{"formula": "amorphous Te55Ir45 oxide", "xc": "ML-r²SCAN+rVV10", "remark": "a learned potential made the glass", "formation energy [eV/atom]": -1.19}